Read every value below as a machine-learned estimate of what the stated method would give, not as a calculation or measurement. Some random noise has been added.

Modelling a vacant site bordered by three As and one In in substitutional positions in germanium with ML-estimated HSE06, one finds that the total binding energy (neutral cluster relative to all its separate neutral parts, positive if bound) is about 5.43 eV.
We consider the dopant-decorated vacancy Bi4V in Ge (Fd-3m) after capturing an extra Ta atom between lattice sites (remark: all defects neutral), for which the ML-estimated HSE06 binding energy of the added interstitial is about 0.97 eV.
For an interface between WB (relaxed from COD 9008954) and Si(001) containing one C atom in place of a host Si atom (remark: an idealized interface), the segregation energy (minimum dopant energy over interface sites minus its energy within the semiconductor) at the ML-estimated r2SCAN level of theory is about -0.8 eV.
Q: What is the ML-estimated HSE06 pair binding energy (energy of the isolated neutral defects minus that of the neutral pair) for fluorite CaF2 containing Pd on the Ca sublattice and C at a site normally held by Ca as nearest neighbours? A: 1.8 eV.
Our ML-estimated HSE06 estimate of the pair stabilization energy (energy saved by combining two neutral defects into a neutral complex) for an interstitial Pt atom paired with one Ru atom in an interstitial position at nearest-neighbour distance in germanium is 1.0 eV.
